# Surrogate-model predictions for known or invented materials (not calculations)

1. Sc3V6Ni3Sn10Ir in P6/mmm: ML-DFT (r2SCAN) absorption cross section per unit volume of a small sphere in water from 700 to 1350 nm 4.64 μm²/μm³
2. RhW5Os2 in I4/mmm: ML-DFT (r2SCAN) reflectivity for light of wavelength 650 nm 60.5 %